Estimates for ideal, clean interfaces

[ML-r2SCAN+rVV10] cubic silver bromide (110)/rhombohedral strontium nitride bromide (101̄4) interface: work of separation per unit area = 1.05 J/m2
[ML-r2SCAN+rVV10] Fm-3m Pb(100) on I4/mcm Co2B(211): work of separation per unit area = 2.15 J/m2